Machine-learning estimates, not calculations

formula	space group	system	method	remark	result
fluorite CaF2	-	B–Ga defect pair (BCa–GaCa)	ML-HSE06	shallow levels aren't counted	(2+/0) transition level above the valence band 6.29 eV
polar orthorhombic HfO2	Pca2_1	Na–Y defect pair (NaHf–YHf)	estimated HSE06	shallow levels aren't counted	(2-/4-) transition level above the valence band 1.83 eV
wurtzite GaN	P63mc	Mn on Ga's site next to interstitial O	ML-predicted HSE06	shallow levels aren't counted	(0/-) acceptor level above the valence band 2.09 eV
HfZrO4	Pc	As–K defect pair (AsZr–KZr), alloy in an ordered configuration	ML-predicted HSE06	shallow levels aren't counted	(+/0) donor level above the valence band 0.95 eV
alpha-quartz GeO2	P3_121	B–Si defect pair (BGe–SiGe)	ML-predicted HSE06	shallow levels aren't counted	(+/0) donor level above the valence band 0.66 eV
α-Al2O3	R-3c	S on O's site next to interstitial Cu	surrogate HSE06	shallow levels aren't counted	(+/-) transition level above the valence band 7.1 eV
c-BN	-	Y–vacancy defect pair (YB–VB)	ML-estimated HSE06	shallow levels aren't counted	(2-/3-) triple acceptor level above the valence band 3.95 eV
beta-Si3N4	-	Sn–Sn defect pair (SnSi–SnSi)	estimated HSE06	shallow levels aren't counted	(0/2-) transition level above the valence band 4.11 eV
monoclinic ZrO2	P2_1/c	Ba–Ge defect pair (BaZr–GeZr)	ML-HSE06	shallow levels aren't counted	(0/2-) transition level above the valence band 1.85 eV
4H-SiC	P6_3mc	F–N defect pair (F_{i}–N_{i})	estimated HSE06	shallow levels aren't counted	(+/0) donor level above the valence band 0.92 eV
wurtzite AlN	-	Hf–C defect pair (Hf_{Al}–C_{i})	estimated HSE06	shallow levels aren't counted	(2+/+) double donor level above the valence band 1.53 eV
wurtzite ZnO	-	Zr–vacancy defect pair (ZrZn–VO)	ML-estimated HSE06	shallow levels aren't counted	(4+/2+) transition level above the valence band 0.85 eV